Estimates for ideal, clean interfaces

formula	functional	remark	interfacial work of separation [J/m²]
CaO(100)/SrZnF4(101)	surrogate r2SCAN+rVV10	-	1
Co2Al9(001)/InP(110)	surrogate r2SCAN+rVV10	this method failed a lab check: work of separation	1.6
Fm-3m Cu(100) on Pnma TiSi(001)	surrogate r2SCAN+rVV10	-	2.9
CsCl(100)/ZnAl2O4(100)	surrogate r2SCAN+rVV10	-	1.2
Rh(001) bonded to FeB-type TiSi(210)	surrogate r2SCAN+rVV10	this method has passed no lab check, and failed one on pairs that react	5
Fd-3m MgCu2(110) on I4/mmm NbPd3(001)	surrogate r2SCAN+rVV10	-	3.6
MgCu2(110)/Ca3AsN(100)	surrogate r2SCAN+rVV10	this method failed a lab check: work of separation	2.1
Ba2Nb5O9(001)/ThN(100)	surrogate r2SCAN+rVV10	-	1.9
Fd-3m YIr2(110) on Pm-3m SrTiO3(110)	surrogate r2SCAN+rVV10	this method failed a lab check: work of separation	1.9
Y2Si2O7(110)/CaS(100)	surrogate r2SCAN+rVV10	-	0.9
CuZn(110) on WB(110) (α-MoB structure)	surrogate r2SCAN+rVV10	this method has passed no lab check, and failed one on pairs that react	2.9
I4/mmm Pt2Si(101) on Pm-3n V3Sb(111)	surrogate r2SCAN+rVV10	-	4.1
La(111) bonded to zircon-type ZrSiO4(101)	surrogate r2SCAN+rVV10	this method failed a lab check: a work of adhesion's change between two substrates	1.9
P21/m NbSe3(001) on Pm-3m LaPb3(110)	surrogate r2SCAN+rVV10	-	1.2
Y2MoO6(100)/CuBSe2(101)	surrogate r2SCAN+rVV10	-	0.9
RbTbSe2(0001)/KLaS2(0001)	surrogate r2SCAN+rVV10	-	1.2
Pm-3m ScAl3(110) on Fm-3m Cs2TeCl6(110)	surrogate r2SCAN+rVV10	this method failed a lab check: work of separation	1
GaSe(0001) [P63/mmc]/HgF2(100)	surrogate r2SCAN+rVV10	-	0.3
Pb(111) bonded to α-MoB-type MoB(110)	surrogate r2SCAN+rVV10	this method has passed no lab check, and failed one on pairs that react	1.7
LaSb(100)/Hf(0001)	surrogate r2SCAN+rVV10	-	2
P4/nmm CuMnAs(100) on C2/c Ba2ZnO3(010)	surrogate r2SCAN+rVV10	this method failed a lab check: work of separation	0.7
MgB2(10-11)/Li2Te(111)	surrogate r2SCAN+rVV10	this method failed a lab check: work of separation	0.6
monoclinic MoO2(10-1)/ScRh3(111)	surrogate r2SCAN+rVV10	-	2.9
SrNbO3(010)/ZnSe(100)	surrogate r2SCAN+rVV10	this method failed a lab check: work of separation	1.4